Estimates, from a fitted model

ML-estimated temperature of fusion [K]:
hexagonal Si₂Au (P6₃/mmc) is 1081
hexagonal NdZnFe₂ (P6₃/mmc) is 1220
W₇Sn is 2608
In₀.₀₇₉₂Bi₀.₉₁₀₈Pd₀.₀₈Se₂ is 924
AgICl6 is 405
LiHg₂ is 644
HfMn₂O₄ is 1919
SmAl₈B₄ is 1539
Ce₃Y is 917
GdZn₃ is 1224
AlAuTl is 855
Lu₂₀Os₁₁ is 1940
Tl₉AlS₉As₆Te₆ is 677
MgCo₀.₉₂Fe₀.₀₈ is 1115
Sb4Se5Cl2 is 722
AgMg2 is 865
Mn6B is 1434
CeC is 2133
CePd₃Ge is 1412
Co₂O is 1550
NdAl₄Bi₂ is 1030
Ni₂Hg₃ is 853
GaPdBr₅ is 536
GdCo₆Ge₆ is 1440